Estimates, from a fitted model

The room-temperature ML-estimated average atomic volume for Ce5In3Br is approximately 30 Å³. H9PtC5Se3Cl2 exhibits an ML-estimated mean atomic volume of 13.86 Å³. For comparison, Cs2LiLuInF9 has an ML-estimated volume per atom of 16.59 Å³.